Estimated by a model fitted to DFT

A Cu interstitial paired with Hf at the Al position (Cu$_\text{i}$–Hf$_\text{Al}$) in alpha-aluminum oxide (space group R$\bar{3}$c, #167) was studied in ML-estimated HSE, where its E$_{b}$ for Hf$_\text{Al}^{1+}$ + Cu$_\text{i}^{3+}$ ⇌ (Hf$_\text{Al}$–Cu$_\text{i}$)$^{4+}$ (positive means attraction) equals -1.12 eV.
O at the F position paired with Mg at the Ca position (O$_\text{F}$–Mg$_\text{Ca}$) in calcium fluoride (space group Fm$\bar{3}$m, #225) was studied in ML-predicted HSE, where its E$_{b}$ for Mg$_\text{Ca}^{0}$ + O$_\text{F}^{2+}$ ⇌ (Mg$_\text{Ca}$–O$_\text{F}$)$^{2+}$ (positive means attraction) equals 0.57 eV.
Interstitial Cr next to interstitial Ni in diamond-cubic Ge (space group Fd-3m) was studied in surrogate HSE (remark: shallow levels aren't counted), where its (2+/1+) charge transition level above the VBM equals 0 eV.
A K interstitial paired with the Ga self-interstitial (K$_\text{i}$–Ga$_\text{i}$) in β-gallium(III) oxide (space group C2/m, #12) was studied in ML-predicted HSE, where its E$_{b}$ for Fermi level at the host's own trapped hole's level (positive means attraction) equals -0.89 eV.
Within ML-HSE, the As–vacancy pair moving on the Si sublattice in silicon carbide (space group F$\bar{4}$3m, #216) (3C, charge state -2) is found to have a migration barrier of 3.49 eV.
Within ML-predicted HSE, In at the Ga position paired with Cu at the Ga position (In$_\text{Ga}$–Cu$_\text{Ga}$) in gallium nitride (remark: shallow levels aren't counted) is found to have a (0/1-) charge transition level below the CBM of 2.49 eV.
Fe at the Hf position paired with Al at the Hf position (Fe$_\text{Hf}$–Al$_\text{Hf}$) in HZO (space group Pc, #7) (ordered alloy) was studied in ML-estimated HSE, where its E$_{b}$ for Al$_\text{Hf}^{0}$ + Fe$_\text{Hf}^{0}$ ⇌ (Al$_\text{Hf}$–Fe$_\text{Hf}$)$^{0}$ (positive means attraction) equals 0.53 eV.
P at the O position paired with As at the O position (P$_\text{O}$–As$_\text{O}$) in hexagonal germania was studied in ML-estimated HSE (remark: shallow levels aren't counted), where its (3+/2+) charge transition level above the VBM equals 0.94 eV.